Crystal & Space group & Functional & Electron band mass [m₀] \\
\hline
Be$_8$TiZr$_7$I$_{42}$Br$_6$ & Cm & ML-r²SCAN+rVV10 & 10 \\
magnesium aluminum oxide MgAl$_6$O$_{10}$ & Cm & ML-r2SCAN & 0.4 \\
calcium copper indium oxide CaCuIn$_4$O$_8$ & C2/m & ML-r²SCAN+U & 0.4 \\
GaSO2Cl3 & P-1, #2 & ML-r²SCAN+rVV10 & 8 \\
chromium oxide Cr$_5$O$_{12}$ & P2$_1$3 & ML-r²SCAN+U & 19 \\
C$_2$H$_{10}$Cr$_2$N$_2$O$_7$ & C2/c & ML-r²SCAN+U & 16 \\
Ga$_2$SrRa$_3$SiPo$_5$ & P1 & ML-r²SCAN+rVV10 & 0.4 \\
rubidium selenide Rb$_4$Se$_3$ & Pnnm & ML-r2SCAN & 0.4 \\
lithium cadmium gallium selenide LiCd$_2$GaSe$_4$ & I$\bar{4}$ & ML-r²SCAN+rVV10 & 0.17 \\
CaHI & P4/nmm & ML-r²SCAN+rVV10 & 0.6 \\
Cu3Bi3Br4Cl8 & P4122 & ML-r²SCAN+rVV10 & 1.0 \\
Rb2CeLaS4 & C2/m, #12 & ML-r²SCAN+rVV10 & 1.8 \\
Hg$_3$AsO$_4$ & I4/m & ML-r²SCAN+U & 0.4 \\
(NH$_4$)$_2$PO$_3$F·H$_2$O & P2$_1$/c & ML-r²SCAN+rVV10 & 0.6 \\
RbRhS$_2$O$_8$ & C2/m & ML-r2SCAN & 2.1 \\
Na$_2$MgAsO$_4$F & Pbcn & ML-r2SCAN & 0.5 \\